Crystal & Space group & Functional & Result \\
\hline
orthorhombic NiRb3Cl5 & #72 & ML-r2SCAN+rVV10 & hole mass 9 m_e \\
orthorhombic ScO2H2Cl & #62 & ML-r2SCAN+rVV10 and HSE06 & static permittivity 10 \\
triclinic Pt6Ir3Zn3Ti4Sc2 & #1 & ML-r2SCAN, from the Fermi surface & mean plasma frequency 2.5 eV \\
1L-PtTe2 contacted by Cd(10-10) & - & ML-r2SCAN+rVV10 & unrelaxed work of separation 0.5 J/m² \\